Neural-network predictions for possibly hypothetical materials (not calculations)

AgGaS2(101)/SiO2(001) (I-42d) interface, lattice match 2; ML-r²SCAN+rVV10 (remark: this method failed a lab check); work of interfacial separation 1.47 J/m2
Al(100)/cubic C(110) interface; ML-r²SCAN+rVV10 (remark: this method failed a lab check); work of interfacial separation 4.24 J/m2
LaSn3(111)/YOF(0001) interface, lattice match 2; ML-r²SCAN+rVV10 (remark: this method failed a lab check); work of interfacial separation 0.44 J/m2
MoO3(100)/PtBi2(100) (Pa-3) interface; ML-r²SCAN+rVV10 (remark: this method failed a lab check); work of interfacial separation 0.55 J/m2
Pmmn Cu3Ge(001) on Pmn21 Cu2MgSiS4(110); ML-r²SCAN+rVV10 (remark: this method failed a lab check); work of interfacial separation 0.72 J/m2
I4/mcm Co2B(110) on I4/mmm Pr2O2Te(101); ML-r²SCAN+rVV10 (remark: this method failed a lab check); work of interfacial separation 1.75 J/m2
P4/nmm BiOF(001) on P42/mnm SnO2(100), fit 4; ML-r²SCAN+rVV10 (remark: this method failed a lab check); work of interfacial separation 0.74 J/m2
Ibam SiSe2(100) on C2/m Zn2V2O7(110); ML-r²SCAN+rVV10 (remark: this method failed a lab check); work of interfacial separation 0.22 J/m2